Surrogate-model predictions

With ML-estimated HSE06, we obtain for a C–As defect pair (C$_{\mathrm{i}}$–As$_{\mathrm{O}}$) in α-Al$_2$O$_3$ a binding energy (positive if they attract) (As_O(+3) + C_i(+4) → As_O–C_i(+7)) of -2.18 eV.
Calculations on Mg on W's site next to interstitial Na in 2H-WSe2 (P63/mmc) with ML-estimated HSE06 yield a binding energy (positive if they attract) (Mg_W(0) + Na_i(+1) → Mg_W–Na_i(+1)) of 0.36 eV.